Machine-learning estimates for materials that may not exist (not calculations).

In0.8125Ga0.1875As0.1875P0.8125–CdS heterointerface, strained to InP (001) by ML-HSE06 + SOC (remark: this method failed a lab check) -> CBO (second layer − the first layer) -0.15 eV
Ca2Ge4Li2O12Pb [No. 121] by ML-r2SCAN -> bulk modulus K 88 GPa
Zn2SnGeSb2P2 [Cc], Nb on Sn's site by ML-r²SCAN+rVV10 with HSE06 band edges (remark: further charges may be stable) -> donor level (+1/0) above Ev 0.09 eV
ordered SrHf0.5Zr0.5O3 [No. 225], (211) face by ML-r2SCAN -> surface formation energy 1.48 J m⁻²
AlGaSb (Al fraction 0.75)–ZnCdTe (Zn fraction 0.9375) heterointerface, strained to CdS0.625Se0.375 (001) by ML-HSE06 + SOC (remark: this method failed a lab check) -> CBO (second layer − the first layer) 0.23 eV
Cu3As4Te8 [C2/m], neutral Te vacancy, Te-rich by ML-r²SCAN+rVV10 -> formation enthalpy 0.64 eV
Hf3Rh [No. 123], (113) face by ML-RPBE -> adsorption energy of atomic hydrogen at the GGA-RPBE level -0.87 eV
Tl-doped Cu at 850 K by ML-r2SCAN -> Gibbs free energy of grain boundary segregation -0.72 eV
Sr2Os2Ti2OF2 [R-3m], neutral O vacancy, O-rich by ML-r2SCAN -> formation enthalpy 6.26 eV
C14Ca3F20O5Te2 [No. 2] by ML-r²SCAN+rVV10 -> me* 6.0 m₀
F5MoTl2 [No. 15] by ML-HSE06 -> formation energy per atom -2.25 eV per atom
KInCr2O8·2H2O [C2/m] by ML-r2SCAN -> estimated band gap Eg 2.94 eV
Fe (110)/1L-Bi2Se3 junction by ML-r²SCAN+rVV10 with HSE06 band edges (remark: this method failed a lab check) -> ΦBn -0.59 eV
CdCl3Cs [No. 221] by ML-r²SCAN+rVV10 (remark: without LO-TO splitting) -> top zone-centre optical mode 234 cm-1
Al3Ag on amorphous HfSiO4 by ML-r2SCAN (remark: a learned potential made the glass) -> work of separation W_sep without relaxation 1.10 J m⁻²
Ir2Si2Sr [No. 14], neutral iridium vacancy, iridium chemical potential at its upper limit by ML-r2SCAN -> formation enthalpy 2.77 eV
Zn4Te3S [Pmn21] by ML-r²SCAN+rVV10 -> formation energy per atom -0.63 eV per atom
a-MgO-SiO2-Al2O3 (31.2 mol% SiO2 and 4.2 mol% Al2O3, balance MgO) by ML-r2SCAN (remark: a learned potential made the glass) -> formation energy per atom (ΔEf) -2.93 eV per atom
Rb2KTlBr6 [P21/c] by ML-r²SCAN+rVV10 -> formation energy per atom -1.45 eV per atom
K4Sb2SnTe2Zn [No. 49], temperature: 300 by ML-r2SCAN -> mean κ_lat at room temperature with no phonon–isotope scattering (r2SCAN phonon BTE) 0.97 W m-1 K-1
Fe3Ge [P63/mmc], (10-10) surface by ML-RPBE -> adsorption energy of atomic nitrogen at the GGA-RPBE level -0.24 eV
Ir2SnZr [No. 123], (101) face by ML-r2SCAN -> surface formation energy 1.33 J m⁻²
amorphous HfO2/Y2O3-doped ZnO (11 mol% HfO2 and 10.5 mol% Y2O3) by ML-r²SCAN with HSE06's shift (remark: a learned potential made the glass; this method failed a lab check) -> estimated optical band gap Eg from the Tauc plot 3.13 eV
F2PdScSr [No. 129] by ML-r2SCAN -> plasma energy ħω_p 3.34 eV
La2O4Zn [No. 64], (110) face, from the bulk band edges by ML-r2SCAN -> E_vac − E_VBM 3.59 eV
Pnma Cr3C2 (001)/C2/c Li3TaO4 (010) Schottky contact by ML-r²SCAN+rVV10 with HSE06 band edges (remark: this method failed a lab check) -> ΦBn 1.54 eV
Al3LaTe6 [No. 9], Al_La + La_Al antisite pair, charge: 0 by ML-r²SCAN+rVV10 -> energy required to interchange two atoms on nearby lattice sites 2.04 eV
P2_1/c Co2Al9 (001)/P4_2/mnm SnO2 (100) Schottky contact, lattice match 2 by ML-r²SCAN+rVV10 with HSE06 band edges (remark: this method failed a lab check) -> ΦBn -0.56 eV
bilayer NbCl4I by ML-r²SCAN+rVV10 (remark: this method failed a lab check) -> interfacial work of separation 0.189 J m⁻²
F6HfPd [No. 163] by ML-r²SCAN+U (remark: without LO-TO splitting) -> top zone-centre optical mode 636 cm-1
Fe3Ga [No. 221], neutral iron vacancy, iron chemical potential at its upper limit by ML-r2SCAN -> formation enthalpy 1.67 eV
Pt3Sn–c-BN (110) interface by ML-r2SCAN -> interface energy E_int 3.75 J m⁻²